Machine-learning estimates for known or invented materials:

According to ML-DD-RSH-CAM, zinc metatitanate (space group R3c) has an estimated band gap of 5.57 eV.